All results below come from a machine-learned surrogate that estimates what the named method would give; none is a calculation or measurement. Some random noise has been added.

In surrogate HSE06, the binding energy (neutral pair relative to its separate neutral parts, positive if bound) associated with a pair of adjacent defects in zinc-blende InP comprising C at an interstitial site and W on the In sublattice is 2.5 eV.
The entry for a pair of adjacent defects in SiGe, ordered as zinc blende (the real alloy is random) comprising vanadium substituting for Ge and one Zn atom in an interstitial position records the surrogate HSE06 pair binding strength (energy by which the neutral pair lies below its separate neutral constituents) as about 1.6 eV.
[surrogate HSE06] The full dissociation energy (cost of separating the cluster into a vacancy and individual dopants, all neutral) for a vacant site bordered by two Zn in substitutional positions in Ge is 2.1 eV.
This section concerns one Mg atom in place of a host Si atom at the Si(001) face beneath a layer of ScPt3 (remark: an idealized interface), whose interfacial segregation energy (energy at the preferred interface site, taking the semiconductor interior as zero) in surrogate r2SCAN is -2.96 eV.
Applied to one Ni atom in place of a host Ge atom immediately neighbouring substitutional W in germanium, surrogate HSE06 gives the defect-pair binding energy (all species neutral, positive for attraction) as about 0.6 eV.
The dopant segregation energy (positive if the dopant prefers the semiconductor interior to every interface site) for Ta on Si(110) with In occupying one Si site at the interface (remark: an idealized interface), according to surrogate r2SCAN, is -1.5 eV.
Using surrogate HSE06, we find that the neutral binding energy (referenced to the two isolated neutral defects, positive if pairing is favoured) for In substituting for Si next to C at an interstitial site in SiGe, ordered as zinc blende (the real alloy is random) is 0.7 eV.
What does surrogate r2SCAN+rVV10 give for the relaxed work of separation (impurity left on the energetically preferred surface) of Ru(0001) deposited over O at a coverage of 1/3 ML on Hf-ended aluminium diboride-type HfB2(0001) (remark: this method has passed no lab check, and failed one on pairs that react)? about 2.63 J/m².
For the relaxed work of separation (cost per unit area of detaching the film, with the impurity on the more favourable face) for the CuZn(110)/Co2Si-type Ni2Si(210) boundary decorated with B at a dose of 7.3e14 cm^-2 (remark: this method has passed no lab check, and failed one on pairs that react), the surrogate r2SCAN+rVV10 value is 2.6 J/m2.
Density functional theory with surrogate r2SCAN puts the interface segregation energy for the Sc_i defect at the Si(001) face beneath a layer of Sn (remark: an idealized interface) at about -1.75 eV.
With the surrogate HSE06 functional, the complex binding energy (sum of the two neutral formation energies minus that of the neutral pair) for a pair of adjacent defects in silicon comprising As substituting for Si and the Cd-on-Si substitution works out to about 1.7 eV.
The predicted interfacial work of separation (both surfaces relaxed, impurity retained by the one that binds it more strongly) for Cr(110) deposited over 1.3e15 atoms/cm² of F on rock salt-type NaF(001) (remark: this method failed a lab check: a work of adhesion's change between two substrates), using surrogate r2SCAN+rVV10, is 0.5 J/m2.
What does surrogate r2SCAN give for the solute segregation energy (energy with the dopant at its preferred interface site less that with it in the semiconductor) of Sn substituting for Si at the Si(001) face beneath a layer of RuZn3 (remark: an idealized interface)? -0.4 eV.
When Ba substituting for Ge paired with the Na interstitial at nearest-neighbour distance in SiGe is treated with surrogate HSE06, the pair binding strength (energy by which the neutral pair lies below its separate neutral constituents) is 1.6 eV.
Next is the defect in Si (Fd-3m) made by adding the Na interstitial to a vacancy with four Bi on neighbouring lattice sites, where surrogate HSE06 puts the incremental binding energy (separate cluster and interstitial minus the combined complex, all neutral) at about 1.2 eV.
[surrogate HSE06] The defect binding energy (pair and separate parts all uncharged, positive means bound) for Ge containing an extra N atom between lattice sites and Li occupying one Ge site as nearest neighbours is 2.0 eV.
